According to ML-r2SCAN, a neutral Y vacancy in YCdTbS4 [Imma] (Y-rich) has an E_f of 10.04 eV.

According to ML-r2SCAN, a neutral O monovacancy (VO) in GeHfO5Sr [C2/c] (in the oxygen-rich limit) has an E_f of 4.16 eV.

According to ML-r2SCAN+rVV10, a neutral Cl monovacancy (VCl) in AuCl4Li [P21/c] (in the chlorine-rich limit) has an E_f of 1.49 eV.

According to ML-r2SCAN+D4, a neutral Se vacancy in SnSe [R3m] (Se-rich) has an E_f of 2.34 eV.